triclinic Cd$_2$Ni$_3$Se$_4$S (P1), (4-30) surface by ML-r²SCAN+rVV10 -> surface energy 0.63 J/m2
tetragonal TaC$_2$ (I4$_1$/amd), C interstitial migration, path: the easiest by ML-r²SCAN on a learned potential's paths -> migration barrier 0.45 eV
tetragonal Mg$_3$InAu$_2$ (I4/m) by ML-DFT (r2SCAN) -> bulk modulus 71 GPa
AgLuO2 (R-3m) by ML-GW (G0W0@r²SCAN) -> predicted band gap 3.80 eV